Calculated results with some random noise added

formula  space group  system  theory  remark  result
Ti  P63/mmc  Ga migration by the vacancy mechanism, hcp, on Ti's site, paired with a vacancy of Ti  approximate r2SCAN meta-GGA  -  ΔE_m for migration in the (0 0 1) plane 0.24 eV
silicon carbide  F-43m  As–vacancy pair moving on the Si sublattice, 3C, 1+ charge state  approximate r2SCAN meta-GGA  In r2SCAN the search met a form with two or more host atoms on other elements' sites, 2.7 eV under the path's top; The program warned of excitonic_instability at the lowest form or on the highest hop, so an electronic state may not be the lowest; At the highest saddle the closed shell isn't the lowest electronic state; If the spin changes on the way, to 2 unpaired electrons, the barrier in r2SCAN could be as low as 5.59 eV; If the spin changes on the way, to 2 unpaired electrons, the barrier in HSE06 could be as low as 6.25 eV  3D migration barrier 6.06 eV